Predictions of a model fitted to DFT for possibly hypothetical materials (not calculations):

Formula, Space group, Method, Estimated volumetric deformation potential of the energy gap [eV]
B7H4O2SZn, C2/c, ML-r²SCAN+rVV10, 0.77